Surrogate-model predictions

C2/m NbTe2(20-1) on R-3m Bi2Te2Se(0001) by ML-r2SCAN+rVV10 (remark: this method failed a lab check: work of separation) -> interfacial work of separation 0.28 J/m²